Machine-learning estimates, not calculations

According to ML-r2SCAN+rVV10, a film of Cu₂CdSiTe₄(001) on BeO₂H₂(011) has an ideal work of separation of 0.35 J/m².

According to ML-r2SCAN+rVV10, a film of TaNi₃(010) on TiRe(100) has an ideal work of separation of 6.97 J/m².

At the ML-r2SCAN+rVV10 level, a film of GeSe(001) on BiFeO₃(112̄0) shows an ideal work of separation of 0.62 J/m².

At the ML-r2SCAN+rVV10 level, a film of Ca₂Si(011) on Lu₂WO₆(001) shows an ideal work of separation of 1.79 J/m².

At the ML-r2SCAN+rVV10 level, P6/mmm BaAg5(11-21) on Pbcm TlF(100) (remark: this method failed a lab check: work of separation) shows an ideal work of separation of 0.64 J/m².

According to ML-r2SCAN+rVV10, the GeO₂(0001) (quartz structure)–Zn(0001) interface (remark: this method failed a lab check: a work of adhesion's change between two substrates) has an ideal work of separation of 0.3 J/m².

At the ML-r2SCAN+rVV10 level, a film of SnS(100) on orthorhombic BaTiO₃(010) shows an ideal work of separation of 0.49 J/m².

At the ML-r2SCAN+rVV10 level, a film of RuAl(110) on Ba₃MgNb₂O₉(112̄0) (remark: this method failed a lab check: work of separation) shows an ideal work of separation of 1.31 J/m².

At the ML-r2SCAN+rVV10 level, a film of In(101) on K₃As(0001) (remark: this method failed a lab check: work of separation) shows an ideal work of separation of 0.7 J/m².

At the ML-r2SCAN+rVV10 level, a film of PbF₂(111) on BaMg₂P₂(0001) shows an ideal work of separation of 1.45 J/m².

According to ML-r2SCAN+rVV10, Ni(111) on KBr(001) (rock salt structure) (remark: this method failed a lab check: a work of adhesion's change between two substrates) has an ideal work of separation of 0.47 J/m².

At the ML-r2SCAN+rVV10 level, a film of rhombohedral BaTiO₃(112̄0) on Mg₃NF₃(100) shows an ideal work of separation of 0.84 J/m².

According to ML-r2SCAN+rVV10, a film of BeSiN₂(010) on TiO₂(110) (P4₂/mnm) has an ideal work of separation of 1.08 J/m².

At the ML-r2SCAN+rVV10 level, a film of FeRh(111) on Ba₂PbO₄(110) (remark: this method failed a lab check: work of separation) shows an ideal work of separation of 3.16 J/m².

At the ML-r2SCAN+rVV10 level, C2/m SrBi2O4(100) on Fm-3m PbS(100) shows an ideal work of separation of 0.33 J/m².

According to ML-r2SCAN+rVV10, a film of Ti(101̄0) on Ni₂In₃(101̄0) has an ideal work of separation of 3.68 J/m².

At the ML-r2SCAN+rVV10 level, a film of Co₂MnSi(211) on FeNi(001) shows an ideal work of separation of 4.37 J/m².

At the ML-r2SCAN+rVV10 level, a film of CoSi₂(110) on Pd₃Te₂(010) shows an ideal work of separation of 2.38 J/m².

At the ML-r2SCAN+rVV10 level, a film of Ag₃AsS₄(010) on CuPN₂(110) shows an ideal work of separation of 0.86 J/m².

At the ML-r2SCAN+rVV10 level, P4/mbm Hf3Si2(100) on C2/c BiVO4(010) (remark: this method failed a lab check: work of separation) shows an ideal work of separation of 2.89 J/m².

According to ML-r2SCAN+rVV10, a film of AgBr(100) on FeSe₂(101) has an ideal work of separation of 0.81 J/m².

At the ML-r2SCAN+rVV10 level, a film of TiSi(110) on ferroelectric orthorhombic ZrO₂(100) (remark: this method failed a lab check: work of separation) shows an ideal work of separation of 1.4 J/m².

At the ML-r2SCAN+rVV10 level, a film of MnIr(110) on Y₂C₃(100) shows an ideal work of separation of 2.86 J/m².

According to ML-r2SCAN+rVV10, I-42d CaGeN2(110) on R-3m KHoS2(0001) has an ideal work of separation of 0.56 J/m².

At the ML-r2SCAN+rVV10 level, a film of B₄C(010) on RbF(100) shows an ideal work of separation of 0.28 J/m².

According to ML-r2SCAN+rVV10, a film of VN(100) on CdP₂(100) (remark: this method failed a lab check: work of separation) has an ideal work of separation of 0.75 J/m².

At the ML-r2SCAN+rVV10 level, a film of Pt(111) on La₂O₂S(0001) (remark: this method failed a lab check: work of separation) shows an ideal work of separation of 1.37 J/m².

At the ML-r2SCAN+rVV10 level, P63/mmc Hf(0001) on I41/amd HfSiO4(101) (remark: this method failed a lab check: work of separation) shows an ideal work of separation of 1.92 J/m².

At the ML-r2SCAN+rVV10 level, a film of K₃OI(110) on InTaO₄(110) shows an ideal work of separation of 0.76 J/m².

At the ML-r2SCAN+rVV10 level, a film of ZnSnP₂(110) on Ba₂ZnAs₂(010) shows an ideal work of separation of 0.77 J/m².

According to ML-r2SCAN+rVV10, a film of cubic ZrO₂(110) on ZnSiN₂(010) has an ideal work of separation of 1.67 J/m².

According to ML-r2SCAN+rVV10, a film of ZnWO₄(110) on CaBr₂(010) has an ideal work of separation of 0.69 J/m².